Properties predicted by machine learning for possibly hypothetical materials (not simulated directly):

| formula | space group | system | functional | remark | result |
|---|---|---|---|---|---|
| CaZr(PO4)2 | P-1 | for T = 300 K | ML-DFT (r2SCAN) | - | polycrystalline lattice thermal conductivity (100 nm grain size) 2.11 W/(m K) |
| CaYAu6 | P-6m2 | - | ML-DFT (r2SCAN) | - | real part of the dielectric function at 633 nm -11.0 |
| ordered Zr0.5Ti1.5Sb | Pmc21 | - | ML-DFT (r2SCAN) | - | rms electron group velocity at EF 2.18 ×10⁵ m/s |
| Cs2KRuF6 | Fm-3m | - | ML-r2SCAN with spin–orbit coupling | - | r2SCAN+SOC band gap 0.85 eV |
| CaAgF4 | I4/mcm | - | ML-DFT (r2SCAN) | - | transverse sound velocity 2.74 km/s |
| La3Pd7Zn2 | I4/mmm | - | ML-DFT (r2SCAN) | - | R_min at the reflectivity dip 43.7 % |
| SrY12O19 | P63mc | - | ML-DFT (r2SCAN) | - | ⟨ωph⟩ 312 1/cm |
| SnIr2Te6 | C2/m | - | ML-r2SCAN+rVV10 | - | atomisation energy per atom including spin-orbit effects 3.61 eV/atom |
| amorphous La62Rh30Zr8 oxynitride with 10% N | - | - | ML-r2SCAN with HSE06's shift | a learned potential made the glass; this method failed a lab check | n(633 nm) 2.190 |
| Cs2UI6 | Fm-3m | - | ML-r2SCAN+rVV10 shifted to the HSE06 gap | - | reciprocal dispersive power 13.8 |
| Rh4Ni3B3 | P63mc | - | ML-DFT (r2SCAN) | - | highest magnetic moment on any atom 0.40 Bohr magnetons |
| Co2Pd6Au | Fmmm | - | ML-DFT (r2SCAN) | - | net magnetization 0.683 μB/atom |
| Ag6W3O8(SeO3)4 | C2/c | - | ML-r2SCAN shifted to the HSE06 gap | - | static refractive index n(0) 2.05 |
| La2Bi4IrCu | Amm2 | - | ML-DFT (r2SCAN) | - | ε2^inter(1.5 eV) 21.8 |
| BaNMg6 | Amm2 | - | ML-DFT (r2SCAN) | - | ε2^inter(2 eV) 12.1 |
| Ga2Pt | I4/mmm | - | ML-DFT (r2SCAN) | - | 66 component of the elastic stiffness tensor in Voigt notation 36.1 GPa |